Estimates, from a fitted model

# ML-estimated volume per atom [Å³]; ML-estimated heat of formation [eV per atom]
MgYZn₄Ge₂As₇ 22, -0.44
K₂YbReI₆Cl₃ 37, -1.25
HoTlSe₂ 28, -1.51
Rb2MgC5O12 13.0, -1.86
Mg₂.₉₉Tb₀.₀₁As₂ 23, -0.76
Dy₂Zn₅Si 18.3, -0.52
Ho3Ti3O10F 11.6, -3.67
Rb₂Pt₄Re₂O₇NH₁₀ (#2) 13.1, -0.87
P-1 S2Cl9O22 16.4, -0.18
Cd₅Si₄H₂O₁₄ 11.7, -2.20
HoLuO₃ 13.7, -3.90
Yb₂MgAl 27, -0.28
SrTi₄Pt₃O₁₂ 10.8, -2.40
Ti₇C₁₉NO₁₉ 14.2, -1.32
Hg0.89Be0.11S 24, -0.33
FeTeC₆Cl₂O₃ 19.8, -0.35
Na10Ga6In3 23, -0.17
Ta6HI11 32, -0.51
BiH₇Ba₄SeCl₂O₂ 19.9, -1.51
TlCsO₂ 18.9, -1.13
Rb₂EuGa₀.₃Fe₀.₇Si₄O₁₂ 15.0, -2.92
technetium(III) iodide 35, -0.25
LuSbTe₄ 31, -0.68
AlSe5Cl5 29, -0.74
Na₃PrZn₃P₄ 21, -0.70
Se₃Te₂Ag (#214) 26, -0.05
Sc₂MnB₂Ir₅ 13.4, -0.76
YbGe₂La₃ (#191) 29, -0.78
NaTaSe₂O₉ 14.4, -1.57
BrGeI (#62) 32, -0.43
InAgNb₂AlHO₉ 11.4, -2.37
LiNi2As3O10 11.3, -1.55